formula  space group  method  remark  predicted band gap [eV]
Y2V4Fe2SiTe9  Cmmm  ML-HSE  -  0.67
Na2MgSi  P6_3/mmc, no. 194  ML-HSE  -  0.24
AgCuIn2S4  I-4, no. 82  ML-HSE  -  1.24
Be3HgTe4  I-42m, no. 121  ML-HSE  -  2.20
Ba4Sm4Zn3PtO15  P63mc  ML-HSE  4f levels left out  4.27
BaKAlAg2S7  P3_1, no. 144  ML-HSE  -  2.27
Be2Ge3O8  Pmn2_1, no. 31  ML-HSE  -  4.79
MnBO3  P21/m  ML-HSE  -  2.87
TlMoF4  C2/c, no. 15  ML-HSE  -  3.39
Pb3Nb6F20  P-3c1, no. 165  ML-DD-r2SCANH with spin-orbit coupling  -  2.88
Ca3LaSn4  Pmm2, no. 25  ML-HSE  -  0.00
C12Zn16BeN4O4  P21/c  ML-HSE  -  1.40